Neural-network predictions for materials that may not exist (not calculations)

ML-r2SCAN run on monoclinic LiBa3Pu2O9 [Cm], (010) facet finished: surface energy σ = 0.8 J m-2
ML-r2SCAN+U run on monoclinic LiLuP2O7 [C2], (510) facet finished: ionization potential (IP) = 7.2 eV
ML-r2SCAN run on beta-lanthanum pentaborate finished: effective mass of electrons = 47 m_0
ML-r2SCAN run on monoclinic Ti7Al5GeRh6 [Pm] finished: ħω_p = 1.6 eV
ML-r2SCAN run on tetragonal Ta7Ga [I4/mmm], (116) facet finished: work function = 4.4 eV
ML-r2SCAN run on cubic SrTi2SnO6 [Fm-3m] finished: hole effective mass = 0.8 m_0
ML-r2SCAN run on orthorhombic tantalum oxyphosphate [Imm2] finished: hole effective mass = 2.5 m_0
ML-r2SCAN run on BaPtSn2Sb [I4mm] finished: ħω_p = 3.7 eV
ML-r2SCAN run on rhombohedral CaMgMnTi3O8 [R3m] finished: modulus of rigidity = 62 GPa
ML-HSE06 run on orthorhombic RbSiH2 [Cmcm] finished: estimated energy band gap = 1.8 eV
ML-r2SCAN run on hexagonal Ba2Sr3GaAl5 [P-6m2] (remark: without LO-TO splitting) finished: highest optical phonon frequency at Γ = 316 cm^-1
ML-r2SCAN+rVV10 run on amorphous ZnInWSiOx (Zn:In:W:Si = 65:20:12:3) (remark: a learned potential made the glass) finished: mass density (ρ) = 6.2 g/cm3
ML-r2SCAN run on cubic Ba3CeO [Pm-3m], (110) facet finished: work function = 2.3 eV
ML-r2SCAN run on TaSn [R-3c], Ta and Sn on each other's sites, charge: 0 finished: close anti-site pair energy = 2.5 eV
ML-r2SCAN with HSE06 band edges run on orthorhombic tin(II) oxalate [Pmna], carbon monovacancy (V_C), at the chemical potential limit most favorable to the defect (remark: further charges may be stable) finished: E_form (EF at midgap) = 1.9 eV
ML-HSE06 run on cubic cesium hexachloromolybdate(IV) [Fm-3m] finished: estimated energy band gap = 1.5 eV